{"formula": "Nb0.86La0.14Ox glass", "xc": "ML-DFT-r2SCAN", "remark": "a learned potential made the glass", "static dielectric constant": 23.7}
{"formula": "C0.61H0.16Si0.13O0.1 glass (mass density 2.649 g cm⁻³)", "xc": "ML-DFT-r2SCAN", "remark": "a learned potential made the glass", "static dielectric constant": 11.1}
{"formula": "amorphous Si71Mg29 oxynitride with 26% N", "xc": "ML-DFT-r2SCAN", "remark": "a learned potential made the glass", "static dielectric constant": 6.99}
{"formula": "Hf0.39Al0.36Y0.25O1.7 glass", "xc": "ML-DFT-r2SCAN", "remark": "a learned potential made the glass", "static dielectric constant": 15.6}